ML-r2SCAN gives rhombohedral Gd6OS [R-3] a Poisson ratio of 0.287.